Machine-learning estimates for materials that may not exist (not calculations):

Q: What does ML-r2SCAN give for La2Rh [R-3m, rhombohedral]?
A: The E_f is -0.56 eV atom⁻¹.

Task: estimate the ML-r2SCAN+rVV10 with HSE06 band edges result for monolayer MoSSe (S side down) on Mg(0001) (remark: this method failed a lab check).
Answer: barrier height ΦBn 0.30 eV